# Predictions of a model fitted to DFT for materials that may not exist

Q: What does ML-r2SCAN meta-GGA give for a Sb3Mo/ZrO2 stack (remark: a learned potential made the glass; this method failed a lab check)?
A: The EWF is 4.63 eV.